compound, symmetry, case, method, remark, result
amorphous Ti0.46La0.43Al0.11Ox, -, -, ML-r2SCAN+rVV10, a learned potential made the glass, formation energy per atom -3.56 eV per atom
Ge3BeS4, P-43m, S on Ge's site, ML-r2SCAN+rVV10 with HSE06 band edges, further charges may be stable, transition level ε(1+/0) measured from the VBM 0.15 eV